Machine-learning estimates, not calculations

[ML-r2SCAN+rVV10] cubic TiRu (110) on a hexagonal LiO (0001) substrate (remark: this method failed a lab check: work of separation): work of separation = 1.6 J m⁻²
[ML-r2SCAN+rVV10] P-62m Pd2Si(10-10) on Im-3m Na(110): work of separation = 1.7 J m⁻²
[ML-r2SCAN+rVV10] Pd(111) on OsB2(210) (ruthenium diboride structure) (remark: this method has passed no lab check, and failed one on pairs that react): work of separation = 3.7 J m⁻²
[ML-r2SCAN+rVV10] tetragonal BaHI (001) on a hexagonal MoS2 (0001) substrate: work of separation = 0.2 J m⁻²
[ML-r2SCAN+rVV10] hexagonal Hf5Si3 (10-10) on a fcc Ag (100) substrate: work of separation = 2.8 J m⁻²
[ML-r2SCAN+rVV10] Ti-terminated Ti2AlC (0001)/K (110) interface (remark: this method has passed no lab check, and failed one on pairs that react): work of separation = 0.9 J m⁻²
[ML-r2SCAN+rVV10] hexagonal GaN (0001)A on an antifluorite Be2C (111) substrate: work of separation = 2.9 J m⁻²
[ML-r2SCAN+rVV10] P-31c Ti6O(0001) on Fm-3m SrCl2(111) (remark: this method failed a lab check: work of separation): work of separation = 1.1 J m⁻²